Values estimated by a neural network for materials that may not exist

ML-r²SCAN run on TiVRu2 in P4/mmm finished: cohesive energy per atom = 6.09 eV/atom
ML-r2SCAN+rVV10 run on C12H11MgO2S in P-1 finished: cohesive energy per atom = 5.04 eV/atom
ML-r2SCAN+rVV10 run on Pa8Sb3Te4Se in R-3m finished: cohesive energy per atom = 5.48 eV/atom
ML-r²SCAN run on InGaCu4AgAu2 in F-43m finished: cohesive energy per atom = 3.44 eV/atom